Rough figures, taken from calculations and perturbed at random.

Question: For P on Si's site next to P on Si's site in HfSiO4 (I41/amd) (remark: some electrons of P_Si–P_Si(-6) may be the host's own; P_Si–P_Si(-6) may not be converged; the host may rearrange around P_Si–P_Si(-6)), what is the metastable transition level above valence band (-5/-6) in approximate DFT-r2SCAN? Answer: 5.5 eV.
Estimated metastable transition level above valence band (-1/-2) for C on Si's site next to interstitial H in beta-Si3N4 (P63/m) (approximate DFT-HSE06): about 5.4 eV.
Approximate DFT-r2SCAN predicts the metastable transition level above valence band (-1/-2) for the C_{O}–Si_{Hf} complex in ordered Hf0.5Zr0.5O2 (Pc, no. 7, chemically ordered alloy) to be 2.32 eV.
Using approximate PBE0, we find that the metastable transition level above valence band (0/-1) for the Ga_{Mg}–Ti_{Mg} complex in MgO (Fm-3m, no. 225) is 5.94 eV.
For C on O's site in hexagonal La2O3 (P-3m1) (remark: the host may rearrange around C_O(+2)), the metastable transition level above valence band (+3/+2) at the approximate PBE0 level of theory is 3.11 eV.
The metastable transition level above valence band (+1/0) that approximate DFT-r2SCAN assigns to the Sr_{Hf}–Vac_{O} complex in monoclinic HfO2 (P2_1/c, no. 14) is 0.01 eV.
Note on Sr on Hf's site in monoclinic HfO2 (P21/c): metastable transition level above valence band (-1/-2) with approximate PBE0 is about 1.33 eV.
For the metastable transition level above valence band (+2/+1) of the F_{O}–Ge_{La} complex in A-La2O3, approximate DFT-r2SCAN yields 3.79 eV.
The approximate DFT-r2SCAN prediction for the metastable transition level above valence band (-1/-2) of the As_{Si}–C_{O} complex in α-quartz SiO2 (remark: As_Si–C_O can rearrange into a lower defect) is about 6.67 eV.
The approximate DFT-HSE06 functional places the metastable transition level above valence band (0/-1) for C_{Si} in β-Si3N4 (P6_3/m, no. 176) at 4.3 eV.
The metastable transition level above valence band (-3/-4) for the Si_{N}–Si_{N} complex in β-Si3N4 (remark: Si_N–Si_N(-4) may not be converged; some electrons of Si_N–Si_N(-4) may be the host's own), according to approximate DFT-HSE06, is about 4.37 eV.
Approximate DFT-r2SCAN puts the metastable transition level above valence band (0/-1) for the Cl_{O}–Sr_{Zr} complex in m-ZrO2 at about 0.36 eV.
Next is N on O's site next to N on O's site in monoclinic HfO2 (P21/c), where approximate DFT-r2SCAN puts the metastable transition level above valence band (0/-1) at about 1.68 eV.
